| formula | space group | method | spectral reflectance R(λ) at 550 nm [%] |
|---|---|---|---|
| Cr4SiC2S | P4mm | ML-DFT-r2SCAN | 50.6 |
| intermetallic Fe2Au3Al | Cmmm | ML-DFT-r2SCAN | 56.3 |
| intermetallic La3YZn2Fe4 | I-42m | ML-DFT-r2SCAN | 56.9 |
| intermetallic SrPt2Hf9 | I4_1/amd | ML-DFT-r2SCAN | 55.2 |
| Zr5Ti35CoSi32N7 | C2 | ML-DFT-r2SCAN | 49.0 |
| intermetallic ScSnNiGa | F-43m | ML-DFT-r2SCAN | 52.7 |
| Y4AuN3 (yttrium gold nitride) | P6_3/mmc | ML-DFT-r2SCAN | 23.8 |
| intermetallic Rh2Co5Sn | Pbam | ML-DFT-r2SCAN | 61.6 |